crystal, symmetry, functional, result
Nb5O(PO4)3, P63/m, ML-HSE06, estimated bandgap energy 1.22 eV
Ta3Ga(0001) slab, P63/mmc, ML-r²SCAN, meta-GGA (r2SCAN) adsorption energy for *S -3.35 eV